Machine-learning estimates for real and hypothetical materials (not simulated directly).

- As1 P2 Sc6 Se3 (No. 12): ML-DFT-r2SCAN width of hyperbolic range 0.089 eV